Approximate values from a learned model for materials that may not exist (not first-principles results):

compound  functional  remark  result
55Ta2O5-37.2SrO-7.8HfO2 glass (mol%)  ML-r2SCAN+rVV10  a learned potential made the glass  density ρ 7.2 g/cm³
Si0.85P0.09B0.06O0.749N0.844 glass  ML-r2SCAN+rVV10  a learned potential made the glass  modulus of elasticity 159 GPa